crystal & theory & remark & estimated band gap energy by the Tauc method [eV] \\
\hline
a-Zr$_{30.3}$Mg$_{4.5}$O$_{65.2}$ & ML-r²SCAN with HSE06's shift & a learned potential made the glass; this method failed a lab check & 5.14 \\
a-Si$_{38.7}$Al$_{2.9}$O$_{11.7}$N$_{46.7}$ & ML-r²SCAN with HSE06's shift & a learned potential made the glass; this method failed a lab check & 4.78 \\
amorphous Si83Mo17 oxynitride with 32% N & ML-r²SCAN with HSE06's shift & a learned potential made the glass; this method failed a lab check & 3.70 \\
amorphous Ta35La34Zr17Hf14 oxide & ML-r²SCAN with HSE06's shift & a learned potential made the glass; this method failed a lab check & 5.05 \\
a-AsTeSe (atomic ratio As:Te:Se = 22:4:74) & ML-r²SCAN with HSE06's shift & a learned potential made the glass; this method failed a lab check & 1.39 \\
amorphous Nb36S38Te26 & ML-r²SCAN with HSE06's shift & a learned potential made the glass; this method failed a lab check & 1.60 \\
a-Zr$_{13.8}$Si$_{13.1}$La$_{7.6}$O$_{65.4}$ & ML-r²SCAN with HSE06's shift & a learned potential made the glass; this method failed a lab check & 5.59 \\
a-Ta$_{22.7}$Sr$_{10.2}$O$_{67.1}$ & ML-r²SCAN with HSE06's shift & a learned potential made the glass; this method failed a lab check & 4.91 \\